Ti2Mn3Fe18Si4 (Pnma), Si and Ti on each other's sites, charge: 0
functional: ML-r2SCAN
energy cost of swapping two nearby atoms: 0.82 eV

monolayer phosphorene in contact with Zr(0001)
functional: ML-r2SCAN+rVV10
Wad (unrelaxed): 5.20 J/m2

Al3AsS3 (Fdd2), at 300 K
functional: ML-r2SCAN+rVV10
kL (no isotope scattering): 13.5 W/m-K

Fe3LuMoY (P63mc)
functional: ML-r2SCAN
ΔEf: 0.08 eV atom⁻¹

Ga4La3Rh2 (C2/m)
functional: ML-r2SCAN
estimated band gap: 0.00 eV

ordered Si0.6Ge0.4O2 (C2/m), Au_O, in the growth that favours it most
functional: ML-r2SCAN with HSE06 band edges
remark: further charges may be stable
defect formation energy at mid-gap: 3.77 eV

Nb3Ni4O18Pd3Pt2 (Imma)
functional: ML-r2SCAN+U
estimated band gap: 0.00 eV

Y4Fe3Cu3B2Pt3 (P4/mmm), (100) surface
functional: ML-r2SCAN+rVV10
work function: 3.69 eV